Learned estimates of DFT results for materials that may not exist.

ML-r2SCAN run on AgTi on amorphous Al2O3 with 4.5 O/nm² between them (remark: a learned potential made the glass; this method failed a lab check) finished: effective work function (EWF) = 4.03 eV
ML-r2SCAN run on HfSb deposited on amorphous HfO2 (remark: a learned potential made the glass; this method failed a lab check) finished: effective work function (EWF) = 3.68 eV
ML-r2SCAN run on Ti3Sn deposited on amorphous SiO2 (remark: a learned potential made the glass; this method failed a lab check) finished: effective work function (EWF) = 4.10 eV
ML-r2SCAN run on largely disordered AlLu deposited on amorphous HfO2 (remark: a learned potential made the glass; this method failed a lab check) finished: effective work function (EWF) = 3.39 eV
ML-r2SCAN run on Y3Hf deposited on amorphous HfO2 (remark: a learned potential made the glass; this method failed a lab check) finished: effective work function (EWF) = 3.31 eV
ML-r2SCAN run on crystalline W3ZrC4 deposited on amorphous ZrO2, with 4.5 O/nm² at the interface (remark: a learned potential made the glass; this method failed a lab check) finished: effective work function (EWF) = 3.96 eV
ML-r2SCAN run on PbPt deposited on amorphous ZrO2 (remark: a learned potential made the glass; this method failed a lab check) finished: effective work function (EWF) = 4.25 eV
ML-r2SCAN run on Zn3Mo deposited on amorphous ZrO2, with 7 O/nm² at the interface (remark: a learned potential made the glass; this method failed a lab check) finished: effective work function (EWF) = 4.57 eV
ML-r2SCAN run on Nb3Rh deposited on amorphous HfSiO4 (remark: a learned potential made the glass; this method failed a lab check) finished: effective work function (EWF) = 4.13 eV
ML-r2SCAN run on crystalline V3NbN4 on amorphous HfSiO4 (remark: a learned potential made the glass; this method failed a lab check) finished: effective work function (EWF) = 4.14 eV
ML-r2SCAN run on crystalline MoZrC2 deposited on amorphous ZrO2 (remark: a learned potential made the glass; this method failed a lab check) finished: effective work function (EWF) = 4.03 eV
ML-r2SCAN run on Be3Ta deposited on amorphous ZrO2 (remark: a learned potential made the glass; this method failed a lab check) finished: effective work function (EWF) = 3.81 eV
ML-r2SCAN run on InNi deposited on amorphous Al2O3, with 4.5 O/nm² at the interface (remark: a learned potential made the glass; this method failed a lab check) finished: effective work function (EWF) = 4.99 eV
ML-r2SCAN run on crystalline Hf3Ti deposited on amorphous ZrO2, with 7 O/nm² at the interface (remark: a learned potential made the glass; this method failed a lab check) finished: effective work function (EWF) = 3.50 eV
ML-r2SCAN run on BaGa deposited on amorphous HfSiO4, with 4.5 O/nm² at the interface (remark: a learned potential made the glass; this method failed a lab check) finished: effective work function (EWF) = 3.68 eV
ML-r2SCAN run on Ca3Cu deposited on amorphous Al2O3 (remark: a learned potential made the glass; this method failed a lab check) finished: effective work function (EWF) = 3.28 eV
ML-r2SCAN run on Mo3Mn deposited on amorphous SiO2 (remark: a learned potential made the glass; this method failed a lab check) finished: effective work function (EWF) = 4.04 eV
ML-r2SCAN run on crystalline SiN deposited on amorphous ZrO2, with 7 O/nm² at the interface (remark: a learned potential made the glass; this method failed a lab check) finished: effective work function (EWF) = 4.19 eV
ML-r2SCAN run on Pb3Sc deposited on amorphous Al2O3, with 7 O/nm² at the interface (remark: a learned potential made the glass; this method failed a lab check) finished: effective work function (EWF) = 4.64 eV
ML-r2SCAN run on crystalline Mo3WN4 deposited on amorphous Al2O3 (remark: a learned potential made the glass; this method failed a lab check) finished: effective work function (EWF) = 4.26 eV
ML-r2SCAN run on Pt3Be deposited on amorphous SiO2 (remark: a learned potential made the glass; this method failed a lab check) finished: effective work function (EWF) = 5.00 eV
ML-r2SCAN run on largely disordered Zr3Cu deposited on amorphous ZrO2, with 4.5 O/nm² at the interface (remark: a learned potential made the glass; this method failed a lab check) finished: effective work function (EWF) = 3.58 eV
ML-r2SCAN run on Ag3Au on amorphous Al2O3 (remark: a learned potential made the glass; this method failed a lab check) finished: effective work function (EWF) = 4.26 eV
ML-r2SCAN run on Sr on amorphous HfSiO4 (remark: a learned potential made the glass; this method failed a lab check) finished: effective work function (EWF) = 3.63 eV